{"compound": "Pt2FTe3", "space_group": "P-3m1", "method": "ML-r2SCAN", "states at Fermi level [per eV per atom]": 0.26}